Surrogate-model predictions

| formula | functional | remark | ideal work of separation [J m⁻²] |
|---|---|---|---|
| Al(100) (Fm-3m)/KMgF3(110) (Pm-3m) interface | estimated r²SCAN+rVV10 | this method failed a lab check: work of separation | 0.5 |
| HoTl(111) (Pm-3m)/Bi2Te3(0001) (R-3m) interface | estimated r²SCAN+rVV10 | this method failed a lab check: work of separation | 1.8 |
| Fd-3m LuRh2(111) on Fm-3m Ag(111) | estimated r²SCAN+rVV10 | - | 2.7 |
| BaSiN2(010) (Cmce)/Si3N4(10-10) (P6_3/m) interface | estimated r²SCAN+rVV10 | - | 2.2 |
| VRh3(110) (Pm-3m)/BiO2(100) (C2/c) interface | estimated r²SCAN+rVV10 | this method failed a lab check: work of separation | 4 |
| Pd16S7(110) (I-43m)/Ag3Sn(001) (Pmmn) interface | estimated r²SCAN+rVV10 | - | 2.3 |
| Al(111) (Fm-3m)/La4Ti3O12(01-12) (R-3) interface | estimated r²SCAN+rVV10 | this method failed a lab check: work of separation | 1.3 |
| P4/mmm FePd(001) on Fm-3m Pd(111) | estimated r²SCAN+rVV10 | - | 4.5 |
| CoGe2(201) (Cmce)/LaCu2(0001) (P6/mmm) interface | estimated r²SCAN+rVV10 | - | 2.4 |
| V3Sn(111) (Pm-3n)/CsICl2(01-12) (R-3m) interface | estimated r²SCAN+rVV10 | this method failed a lab check: work of separation | 2.5 |
| Ta5B6(010) (Cmmm)/K3Bi(0001) (P6_3/mmc) interface | estimated r²SCAN+rVV10 | this method failed a lab check: work of separation | 0.9 |
| P4/mmm MnPd(001) on I4/mcm Hf2Si(001) | estimated r²SCAN+rVV10 | - | 3.7 |